Neural-network predictions for known or invented materials (not first-principles results)

Task: estimate the ML-r²SCAN result for AlPt6Ni2 (C2/m, #12).
Answer: R(633 nm) 68.7 %

Q: What does ML-r²SCAN give for In5ScSr4 (P4/mmm, #123)?
A: The R(633 nm) is 59.7 %.

Task: estimate the ML-r²SCAN result for Ag18Sr4NaBa (R-3m, #166).
Answer: R(633 nm) 80.2 %

Q: What does ML-r²SCAN give for ScCuAuZn (F-43m)?
A: The R(633 nm) is 72.8 %.

Q: What does ML-r²SCAN give for NiBa2Si3 (Fmmm, #69)?
A: The R(633 nm) is 34.4 %.

Task: estimate the ML-r²SCAN result for Zn3Pd2Ta2 (C2/m, #12).
Answer: R(633 nm) 57.1 %

Q: What does ML-r²SCAN give for IrSr2P (P2_1/m, #11)?
A: The R(633 nm) is 41.5 %.

Q: What does ML-r²SCAN give for Sn2ScLa2 (P4/mbm, #127)?
A: The R(633 nm) is 47.0 %.